Machine-learning estimates for possibly hypothetical materials (not calculations).

I4/mmm Y2BiO2(101) contact to Fd-3m C(110), lattice match 3 / ML-r²SCAN+rVV10 with HSE06 band edges (remark: this method failed a lab check) / electron barrier height 4.02 eV
P6_3/mmc Zr(10-10) contact to Cmc2_1 BaMgF4(010) / ML-r²SCAN+rVV10 with HSE06 band edges (remark: this method failed a lab check) / electron barrier height 1.77 eV
Im-3m K(100) contact to F-43m SiC(100) / ML-r²SCAN+rVV10 with HSE06 band edges (remark: this method failed a lab check) / electron barrier height 0.73 eV
P6_3/mmc Tb(10-11) contact to I4_1/amd ZrSiO4(110), lattice match 2 / ML-r²SCAN+rVV10 with HSE06 band edges (remark: this method failed a lab check; 4f levels left out) / electron barrier height 1.18 eV